README: all listed values are machine-learned estimates of what the stated method would give and should not be cited as calculations or measurements. Some random noise has been added.

Applied to molybdenum at an interstitial site at the buried interface of amorphous Al0.9Mg0.1O1.45-covered SiGe(001) (remark: an idealized interface; a learned potential made the glass), ML-predicted r²SCAN gives the best-site segregation energy as -0.4 eV.
Note on the ZrGe/Si(111) heterointerface hosting arsenic on a host lattice site (remark: an idealized interface): interfacial segregation energy (energy at the preferred interface site, taking the semiconductor interior as zero) with ML-predicted r²SCAN is -1.2 eV.
With ML-predicted r²SCAN, the solute segregation energy (energy with the dopant at its preferred interface site less that with it in the semiconductor) for a single iron interstitial located at the Si(110)/PtSn boundary (remark: an idealized interface) is -2.0 eV.
Entry for the Cl_i defect at the interface between Ga (α-gallium) and Si(110) (remark: an idealized interface): ML-predicted r²SCAN bulk-to-interface segregation energy = about -2.3 eV.
With exchange and correlation described by ML-predicted r²SCAN, the best-site segregation energy for the YC2 (relaxed from COD 1532420)/Ge(111) heterointerface hosting one tantalum atom in an interstitial position (remark: an idealized interface) is -2.4 eV.
If you need the segregation energy for interstitial platinum at the interface of Gd5Si3 (relaxed from COD 1533596) on Ge(111) (remark: an idealized interface), ML-predicted r²SCAN gives -3.76 eV.
In the ML-predicted r²SCAN description of an interstitial lithium atom in the interfacial region of Nb2Se3/Si(110) (remark: an idealized interface), the segregation energy (minimum dopant energy over interface sites minus its energy within the semiconductor) is -1.8 eV.
In the ML-predicted r²SCAN description of the TiAl2/Si(111) heterointerface hosting oxygen at an interstitial site (remark: an idealized interface), the segregation energy (negative when the best interface site is more stable than a site inside the semiconductor) is -0.17 eV.
[ML-predicted r²SCAN] The energy of segregation (dopant at the optimal interface site minus dopant in the semiconductor) for interstitial sodium at the boundary between Si(001) and a film of ZrGe2 (remark: an idealized interface) is -1.3 eV.
For a system consisting of an interface between alpha-FeSi2 (tetragonal) and Ge(001) containing interstitial vanadium (remark: an idealized interface), the ML-predicted r²SCAN bulk-to-interface transfer energy (dopant energy at the best interface site minus that in the semiconductor) is about -3.5 eV.
For the segregation energy for one silver atom in an interstitial position at the interface that Si(110) forms with NbGe2 (remark: an idealized interface), the ML-predicted r²SCAN value is -2.6 eV.
Evaluating the interface segregation energy (lowest-energy interface site minus semiconductor bulk site) for one phosphorus atom in place of a host Ge atom where Au meets Ge(001) (remark: an idealized interface) with ML-predicted r²SCAN gives about -1.2 eV.
Our ML-predicted r²SCAN estimate of the segregation energy per dopant atom for nitrogen on a host lattice site in the interfacial region of ScSi/Ge(001) (remark: an idealized interface) is about -4.2 eV.
The ML-predicted r²SCAN value of the segregation energy for an interstitial nickel atom at the interface between RhGe and Ge(001) (remark: an idealized interface) is about -1.9 eV.
